Estimated by a model fitted to DFT

* 4H-SiC (P6<sub>3</sub>mc, #186), migration of the manganese interstitial, charge state +2: ML-HSE06 migration barrier 2.94 eV
* GeO2 (P3121), Fe migration by the interstitial mechanism, α-quartz, charge +1: surrogate HSE06 migration barrier 0.22 eV